Rough figures, taken from calculations and perturbed at random

{"formula": "Si-I", "case": "In on a lattice site adjacent to a H interstitial defect (In_Si–H_i)", "xc": "approximate HSE06", "association energy (positive if bound) for Fermi energy at mid-gap [eV]": 0.69}
{"formula": "corundum (Al2O3)", "case": "Hf on the Al site adjacent to N on the O site (Hf_Al–N_O)", "xc": "approximate HSE06", "association energy (positive if bound) for Hf_Al^{+1} + N_O^{0} -> (Hf_Al–N_O)^{+1} [eV]": -0.01}